Values estimated by a neural network for known or invented materials

ML-r2SCAN+U run on trigonal Mg₈Ta₂Co₇Ge₁₄O₄₈ (P312) (remark: without LO-TO splitting) finished: top optical phonon = 821 cm⁻¹
ML-r2SCAN+rVV10 run on monoclinic C₁₆H₉NO₆ (Pc) finished: predicted band gap = 2.1 eV
ML-HSE06 run on monoclinic Sr₃Cu₂Y₂O₅S₂ (Cm) finished: predicted band gap = 3.1 eV
ML-r2SCAN with HSE06's shift run on B₂O₃-La₂O₃-TiO₂ glass (molar ratio 43.7:34.8:21.4) (remark: a learned potential made the glass; this method failed a lab check) finished: predicted Tauc gap = 4.6 eV
ML-HSE06 run on SiO₂-doped TiO₂ glass (24 mol% SiO₂) (remark: a learned potential made the glass) finished: predicted gap with tail states = 4.0 eV
ML-r2SCAN run on BeCdS2 (P3m1) (remark: without LO-TO splitting) finished: top optical phonon = 530 cm⁻¹
ML-HSE06 with spin–orbit coupling run on GaSb/In₀.₉₃₇₅Al₀.₀₆₂₅As₀.₇₅Sb₀.₂₅ heterojunction on InAs(110) (remark: this method failed a lab check) finished: electron barrier from the first layer into the second = -0.8 eV
ML-rev-vdW-DF2 run on cubic Sc₆In₉Te₁₀S₃O₂ (F4̄3m) finished: energy of formation = -1.0 eV per atom
ML-r2SCAN+rVV10 run on S₄₁Se₃₁As₂₀Ge₈ glass (remark: a learned potential made the glass) finished: density = 3.4 g/cm³
ML-r2SCAN+rVV10 run on hexagonal RbNa₃Li₂Ca₃Bi₃Sb (P6̄2m) finished: hole mass = 0.4 m_e
ML-r2SCAN run on K2SnO3 (P21/c) finished: mean electron mass = 0.5 electron masses
ML-r2SCAN run on monoclinic La₅Tc₂O₁₂ (C2/m) finished: predicted band gap = 0.3 eV
ML-r2SCAN+rVV10 with HSE06 band edges run on Fm-3m Pt(110) on P63/mmc Sc2O2S(0001) (remark: this method failed a lab check) finished: electron barrier = 1.8 eV
ML-HSE06 with spin–orbit coupling run on GaSb/Al₀.₅Ga₀.₅As₀.₁₈₇₅Sb₀.₈₁₂₅ heterojunction on In₀.₁₂₅Al₀.₈₇₅Sb(001) (remark: this method failed a lab check) finished: electron barrier from the first layer into the second = 0.3 eV
ML-RPBE run on (0 1 0)-oriented orthorhombic ArBi₂Pb₃Se₆ surface (Imm2) finished: adsorption energy of S by RPBE = 0.8 eV
ML-HSE06 run on orthorhombic LiGe₂N₃ (Cmc2₁), antisite Ge on the Li sublattice (remark: further charges may be stable) finished: transition level above valence band (+1/0) = 3.5 eV
ML-HSE06 run on monoclinic Rb₄Te₉Sb₁₄ (C2/c) finished: predicted band gap = 0.9 eV
ML-r2SCAN run on triclinic MgBi₇SbAs₄SO₂₂ (P1̄) finished: predicted band gap = 2.6 eV
ML-r2SCAN+rVV10 run on amorphous Si62Al22Ca16 oxynitride with 8% N (remark: a learned potential made the glass) finished: formation energy = -2.9 eV/atom
ML-r2SCAN with HSE06 band edges run on ZnO (F-43m), Br on O's site, in the growth that favours it most (remark: further charges may be stable) finished: formation energy with Fermi level in mid gap = 0.1 eV
ML-r2SCAN, quasi-harmonic to first order run on cubic Sc₄Hf₃Zr₂ (Fm3̄m) finished: mean linear thermal expansion at 300 K by r2SCAN = 8 10⁻⁶/K
ML-r2SCAN run on monoclinic Ba₂InRuO₆ (C2/m) finished: hole mass = 3 m_e
ML-r2SCAN+rVV10 run on Si₀.₆₂C₀.₁₉H₀.₁₉ glass (2.279 g/cc) (remark: a learned potential made the glass) finished: formation energy = 0.2 eV/atom
ML-HSE06 run on TiTaSbO6 (P-31c) finished: predicted band gap = 2.1 eV
ML-r2SCAN run on Y4C3 (I-43d) finished: electronic permittivity = 14
ML-r2SCAN run on hexagonal Zr₆GeIr₂RhW₂ (P6̄2m) finished: plasma frequency = 3.2 eV
ML-BEEF-vdW, on RPBE's structures run on (112̄0)-oriented rhombohedral Cu₄PaSn₃Te₈ surface (R3̄m) finished: adsorption energy of CO by BEEF-vdW = -0.6 eV
an ML model of a dielectric-dependent hybrid with spin–orbit coupling run on NaTa₀.₅Sb₀.₅O₃/YScO₃ heterojunction on LaScO₃(001) (remark: this method failed a lab check) finished: electron barrier from the first layer into the second = 2.1 eV
ML-LDA run on (0 0 1)-oriented orthorhombic HfTi₆Sn surface (Amm2) finished: surface energy = 1.9 J/m²
ML-r2SCAN+rVV10 run on Bi2GeS5 (P-1) finished: mean electron mass = 0.5 electron masses
ML-HSE06 with spin–orbit coupling run on ZnSe/In0.875Al0.125Sb on Ge(110) (remark: this method failed a lab check) finished: hole barrier from the first layer into the second = -2.3 eV
ML-r2SCAN+rVV10 run on monoclinic SrP₄ (P2₁/c) finished: mean electron mass = 0.7 electron masses